Within ML-r²SCAN+rVV10 with HSE06 band edges, Si(111) (Fd-3m) with a Pb2OClF(001) (Cmme) overlayer is found to have a valence band lineup (Pb2OClF measured from Si) of -2.26 eV.
Within ML-r²SCAN+rVV10 with HSE06 band edges, ZnSiO3(110) (C2/c) with a MgI2(01-11) (P-3m1) overlayer is found to have a valence band lineup (MgI2 measured from ZnSiO3) of 2.40 eV.
Within ML-r²SCAN+rVV10 with HSE06 band edges, CuGaS2(101) (I-42d) with a BaWO4(112) (I4_1/a) overlayer is found to have a valence band lineup (BaWO4 measured from CuGaS2) of -3.36 eV.
BaCu2O2(100) (I4_1/amd) with a HfSe2(0001) (P-3m1) overlayer was studied in ML-r²SCAN+rVV10 with HSE06 band edges, where its valence band lineup (HfSe2 measured from BaCu2O2) equals -0.03 eV.
Cs2Se3(010) (Cmc2_1) with a SrO(100) (Fm-3m) overlayer was studied in ML-r²SCAN+rVV10 with HSE06 band edges, where its valence band lineup (SrO measured from Cs2Se3) equals -0.63 eV.
BaSnO3(100) (Pm-3m) with a TlInSe2(110) (I4/mcm) overlayer, coincidence cell 4 was studied in ML-r²SCAN+rVV10 with HSE06 band edges, where its valence band lineup (TlInSe2 measured from BaSnO3) equals 2.05 eV.
GaSb(110) (F-43m) with a B2O3(01-11) (P3_121) overlayer was studied in ML-r²SCAN+rVV10 with HSE06 band edges, where its valence band lineup (B2O3 measured from GaSb) equals -5.00 eV.
Within ML-r²SCAN+rVV10 with HSE06 band edges, SnO2(110) (P4_2/mnm) with a SnF4(001) (I4/mmm) overlayer, coincidence cell 2 is found to have a valence band lineup (SnF4 measured from SnO2) of -2.58 eV.
Within ML-r²SCAN+rVV10 with HSE06 band edges, Fm-3m Li2S(111) on R-3m YOF(0001) is found to have a valence band lineup (Li2S measured from YOF) of 2.46 eV.
Sb2Te2Se(0001) (R-3m) with a Zn3Mo2O9(101) (P2_1/m) overlayer, coincidence cell 2 was studied in ML-r²SCAN+rVV10 with HSE06 band edges, where its valence band lineup (Zn3Mo2O9 measured from Sb2Te2Se) equals -2.54 eV.
ZnO(11-20) (P6_3mc) with a SrO2(001) (I4/mmm) overlayer was studied in ML-r²SCAN+rVV10 with HSE06 band edges, where its valence band lineup (SrO2 measured from ZnO) equals 0.04 eV.
I41/amd YPO4(100) on P6322 BaAl2O4(0001), fit 2 was studied in ML-r²SCAN+rVV10 with HSE06 band edges, where its valence band lineup (YPO4 measured from BaAl2O4) equals -0.62 eV.